Estimates, from a fitted model

Columns: ML-estimated formation enthalpy [eV/atom]; ML-estimated polycrystalline bulk modulus [GPa]; ML-estimated average atomic volume [Å³]; ML-estimated Debye temperature [K]; ML-estimated total thermal conductivity [W/(m K)]
FeIO -1.05 35.0 21 210 4.35
C2/m Au3Mg4 -0.48 75 18.6 230 60
Rb2Ti6O13 -3.16 125 13.0 520 2.23
RbReO3 -1.82 174 13.2 420 33.4
ScPt2 -1.01 200 16.6 290 13.3
Ta0.9Ti0.1C -0.76 337 10.9 620 36.2
BaCeS3 -2.29 55 28 250 1.43
Lu3Au -0.51 68 26 160 5.1
Ge2As2Ag16Se15 -0.18 38.7 23 150 0.210
HgIr2 0.25 218 16.3 220 17.3
B6Ir -0.12 251 7.9 670 23.5
OGa3 -0.76 71 16.6 310 16.3
C2/m ZnH4(FO)2 -1.58 33.7 8.9 370 2.09
Co3Au2Br15 -0.40 13.1 30 130 0.85
K3GaH6 -0.27 15.4 16.7 290 1.83
Ba2Li -0.02 9.8 49 130 10.2
InSn -0.03 42.2 27 140 48.0
Nd7Al7Co6 -0.41 75 19.6 270 5.6
Li6SO6 -2.26 61 9.7 620 2.80
Eu3Ag2Se3F26 -2.49 27.3 15.1 190 0.99
Li3InN2 -0.49 89 10.1 580 7.9
La3Ga -0.39 38.9 31 160 8.3
Co3N2 0.00 211 9.4 440 9.8
Tl2SeO3 -0.91 23.4 19.8 150 0.96
Na3N11 0.12 18.1 14.2 320 2.50
S3Au 0.04 21.3 23 170 3.53
Na4NiO3 -1.47 56 13.9 420 4.44
Im-3m Ti0.89Mn0.11 -0.03 105 16.9 330 11.0
Ag3PSe3 -0.15 30.0 23 130 0.313
P-42_1m La2Mg2SiO7 -3.49 131 12.7 510 2.33
BaEu3Al4Se10 -1.71 37.6 28 210 0.94
Rb2MoPH3O8 -1.92 22.3 14.4 250 1.03